formula  space group  method  interband ε2 (2 eV)
ScMgIn6  P4/mmm  ML-r²SCAN  22.7
Y2Fe4ZnAg3  P-4m2  ML-r²SCAN  14.6